Cu3 Sb2 (I-43m, cubic) by ML-r2SCAN => absorption cross section per particle volume (C_abs/V) for a small sphere immersed in water, 700 to 1350 nm 3.0 μm²/μm³
Cu4 Na2 Pd18 Y5 (R3, rhombohedral) by ML-r2SCAN => absorption cross section per particle volume (C_abs/V) for a small sphere immersed in water, 700 to 1350 nm 5.1 μm²/μm³
Cs2 Mn1 Ni1 S4 (Fddd, orthorhombic) by ML-r²SCAN+rVV10 => absorption cross section per particle volume (C_abs/V) for a small sphere immersed in water, 700 to 1350 nm 6.0 μm²/μm³
Pd3Zr2Al3 (Immm) by ML-r2SCAN => absorption cross section per particle volume (C_abs/V) for a small sphere immersed in water, 700 to 1350 nm 4.8 μm²/μm³
Au8 Ga18 Mn1 Sr2 Zn3 (Amm2, orthorhombic) by ML-r2SCAN => absorption cross section per particle volume (C_abs/V) for a small sphere immersed in water, 700 to 1350 nm 3.3 μm²/μm³
Au1 B4 I1 V3 Zr2 (Cmmm, orthorhombic) by ML-r2SCAN => absorption cross section per particle volume (C_abs/V) for a small sphere immersed in water, 700 to 1350 nm 5.2 μm²/μm³
P2 Pt2 Y1 (I4/mmm, tetragonal) by ML-r2SCAN => absorption cross section per particle volume (C_abs/V) for a small sphere immersed in water, 700 to 1350 nm 5.7 μm²/μm³
As2 C1 V4 (Pbam, orthorhombic) by ML-r2SCAN => absorption cross section per particle volume (C_abs/V) for a small sphere immersed in water, 700 to 1350 nm 4.4 μm²/μm³
Cu1 Ir1 Y3 (Cmcm, orthorhombic) by ML-r2SCAN => absorption cross section per particle volume (C_abs/V) for a small sphere immersed in water, 700 to 1350 nm 6.6 μm²/μm³
Ca6 N1 Pt2 (P2_1/c, monoclinic) by ML-r2SCAN => absorption cross section per particle volume (C_abs/V) for a small sphere immersed in water, 700 to 1350 nm 10 μm²/μm³
Ba2Cu3Zn4In (Pm) by ML-r2SCAN => absorption cross section per particle volume (C_abs/V) for a small sphere immersed in water, 700 to 1350 nm 4.3 μm²/μm³
Ga1 Mo1 Y1 (Imma, orthorhombic) by ML-r2SCAN => absorption cross section per particle volume (C_abs/V) for a small sphere immersed in water, 700 to 1350 nm 5.0 μm²/μm³
Hf4Mg4In7Ga3Ni3 (Pmm2) by ML-r2SCAN => absorption cross section per particle volume (C_abs/V) for a small sphere immersed in water, 700 to 1350 nm 3.9 μm²/μm³
Al1 Au1 Y4 Zn2 (R-3m, rhombohedral) by ML-r2SCAN => absorption cross section per particle volume (C_abs/V) for a small sphere immersed in water, 700 to 1350 nm 6.4 μm²/μm³
Ca3CuIn3Si2 (P-62m) by ML-r2SCAN => absorption cross section per particle volume (C_abs/V) for a small sphere immersed in water, 700 to 1350 nm 3.4 μm²/μm³
Co1 La1 Ni1 Zn5 Zr7 (Immm, orthorhombic) by ML-r2SCAN => absorption cross section per particle volume (C_abs/V) for a small sphere immersed in water, 700 to 1350 nm 4.6 μm²/μm³